Surrogate-model predictions

We ran surrogate HSE06 on Se(O)–Y(In) in InGaZnO₄ (indium gallium zinc oxide) in No. 10 (chemically ordered alloy) and found that its complex binding energy for (Se(O)–Y(In))•••• formed from Se(O)•••• + Y(In)× (positive means attraction) is 0.25 eV.
We ran ML-predicted HSE06 on Au(Si)–B(Si) in 4H-carborundum (remark: shallow levels aren't counted) and found that its ε(0/−1) − E_v is 0.7 eV.